Predictions of a model fitted to DFT for possibly hypothetical materials (not first-principles results)

ML-r2SCAN predicts that LaMo2SbO9 [C2/c] has a shear modulus of 21.2 GPa.